Estimates, from a fitted model

# ML-estimated volume per atom [Å³]; ML-estimated Debye temperature [kelvins]
TiCu6Ge6, 14.7 357
H₈MgN₂F₄, 7.9 486
NaVSe2, 20 272
B2Mg2Se5, 21 238
HoSc, 28 227
K₆Na₂MnH₂₄Mo₆O₃₆, 12.3 308
CsNdH₂Mo₂O₉ (P3₁21), 15.5 260
Zr₂H₂O₃F₄, 10.8 438